# Learned estimates of DFT results for real and hypothetical materials (not calculations)

With ML-r²SCAN+U+rVV10 and HSE06, we obtain for MoTeO4 [P21/c] a total IR intensity of 6563 km/mol.

Calculations on LaBiO3 [R3c, no. 161] with ML-r2SCAN meta-GGA yield a total IR intensity of 5148 km/mol.

With ML-r²SCAN and HSE06, we obtain for LiCa2(CN2)Br3 [C2/m, no. 12] a total IR intensity of 5277 km/mol.

With ML-r²SCAN+rVV10 and r²SCAN, we obtain for CsBe2GaTe4 [I-42m, no. 121] a total IR intensity of 2215 km/mol.

Calculations on CaCd6Hg2Se9 [P-6m2] with ML-r²SCAN+rVV10 and r²SCAN yield a total IR intensity of 3082 km/mol.

Calculations on SrBe(AsO4)F [Cc, no. 9] with ML-r2SCAN meta-GGA yield a total IR intensity of 4485 km/mol.

Calculations on LaY2BiO6 [C2/c] with ML-r2SCAN meta-GGA yield a total IR intensity of 9766 km/mol.

Calculations on Sr2GeO4 [I-42d] with ML-r2SCAN meta-GGA yield a total IR intensity of 3633 km/mol.

Calculations on SrAuF4 [I4/mcm] with ML-r²SCAN and HSE06 yield a total IR intensity of 1215 km/mol.

Calculations on Cu2In2SiS6 [Cc, no. 9] with ML-r2SCAN meta-GGA yield a total IR intensity of 3296 km/mol.

With ML-r²SCAN+rVV10 and r²SCAN, we obtain for SnN2Se2 [C2/m, no. 12] a total IR intensity of 713 km/mol.

With ML-r2SCAN meta-GGA, we obtain for RaSrNb2Al2O10 [P-1] a total IR intensity of 18047 km/mol.

Calculations on HgZn7O8 [F-43m, no. 216] with ML-r2SCAN meta-GGA yield a total IR intensity of 9137 km/mol.

With ML-r²SCAN and HSE06, we obtain for PdSiF6 [R-3] a total IR intensity of 3069 km/mol.

Calculations on Ca2VO4 [Pbam, no. 55] with ML-r²SCAN+U and HSE06 yield a total IR intensity of 7223 km/mol.

With ML-r2SCAN meta-GGA, we obtain for Na10CeUO10 [R-3, no. 148] a total IR intensity of 9356 km/mol.